Rough figures, taken from calculations and perturbed at random

AlN (P63mc), W migration by the interstitial mechanism, wurtzite, charge +2, unpaired electrons: 2 by approximate hybrid DFT (HSE06) → (0 0 1) in-plane migration barrier 1.68 eV
monoclinic ZrO2, Nb–Hf complex (Nb(Zr)–Hf(Zr)) by approximate hybrid DFT (HSE06) → binding energy Eb (positive if bound) for Hf(Zr)× + Nb(Zr)× → (Hf(Zr)-Nb(Zr))× -0.26 eV
alpha-quartz SiO2 (P3221), P on Si's site next to Zr on Si's site by approximate hybrid DFT (HSE06) (remark: the host may rearrange around P_Si–Zr_Si(-1)) → (-/+) transition level above the valence band 5.23 eV
hafnon (HfSiO4), N–La complex (N(O)–La(Hf)) by approximate hybrid DFT (HSE06) → binding energy Eb (positive if bound) for La(Hf)′ + N(O)• → (La(Hf)-N(O))× 0.38 eV